Estimates, from a fitted model

# ML-estimated melting point [K]; ML-estimated hardness [GPa]; ML-estimated volume per atom [Å³]; ML-estimated highest zone-centre phonon frequency [THz]
PuNi3-type GdCo₃: 1461 4.81 14.98 8.43
Sc₀.₇Zr₀.₃F₃.₅: 1357 3.91 14.18 19.6
CaCd₁₁: 727 1.44 22.4 4.84
BaGa: 1023 1.57 33.1 4.18
HoCd: 1462 0.99 25.3 3.54
Li₈SnSe₆: 1174 1.55 20.0 11.4
Mg₈C₅ClN₁₀: 1494 4.61 12.54 60.5
LiCaH₁₂I₃N₄: 579 1.01 14.69 85.4
MoS: 1582 5.1 16.16 11.6
K3PrBr6: 914 0.394 36.3 5.50
TlBe₂AlTe₄ (No. 121): 1191 2.16 26.8 14.9
CuGaSm₄S₈: 1540 4.74 21.6 11.7
RuBr2O: 696 2.06 21.2 19.6
SrFe (No. 194): 1018 1.32 32.0 7.28
RbMg₂: 656 1.05 37.2 6.79
RbGdBr₄: 928 0.57 35.0 5.36
Cs3PrBr6: 1035 0.454 43.3 4.97
SbI₅: 424 0.54 44.0 5.73
RbCl₄: 377 0.434 29.8 12.0
SbBr₃O: 425 1.16 29.0 22.1
SnPtCu2O4: 1356 4.49 12.93 21.0
ScRh₂: 1933 5.7 16.02 8.61
NdSc₀.₉₅Tm₀.₀₅O₃: 2425 8.8 12.96 20.1
Co₅Ge₃ (No. 194): 1331 6.7 12.07 9.74